# Surrogate-model predictions for possibly hypothetical materials

[ML-r2SCAN shifted to the HSE06 gap] GaNa3Cs2S4 [Ibam]: direct optical absorption onset E_onset at 10 μm⁻¹ = 4.69 eV
[ML-DFT-r2SCAN] Tb7CaSi32As16 [P-6]: elastic stiffness C13 = 43 GPa
[ML-DFT-r2SCAN] Ba2CaMg16 [R3m]: L* = 89.8
[ML-DFT-r2SCAN] SnZnMgSc [Pmmm]: volume-normalized absorption cross section of a small nanosphere in water (400–700 nm) = 13.8 μm²/μm³
[ML-r2SCAN and HSE06] MnSm3SbS7 [P63]: highest longitudinal piezoelectric constant e = 1.22 C m⁻²
[ML-r2SCAN with spin–orbit coupling] Li3H2F [P-3m1]: r²SCAN energy gap with spin-orbit interaction = 4.00 eV
[ML-r2SCAN+U] Ir2NiMg7O12 [R32], evaluated at temperature T = 300 K: 4ph percentage of the scattering rate of heat-carrying modes = 5.10
[ML-DFT-r2SCAN] Ru3CrNb8Ti4 [C2/m]: mass density = 8.26 g/cm^3
[ML-DFT-r2SCAN] Bi2Pt4La3 [C2/m]: plasmonic figure of merit −ε′/ε″ at 633 nm = 0.02
[ML-DFT-HSE06] Si2H6AgISe [P21/c]: estimated E_g^dir (with SOC) = 4.06 eV
[ML-DFT-r2SCAN] AuRu2Sn3Ag3Ca2 [P4/mmm]: L* = 75.3
[ML-DFT-r2SCAN] In4BaO7 [Pmn21]: maximum thickness-shear electromechanical coupling coefficient k² = 22.3 %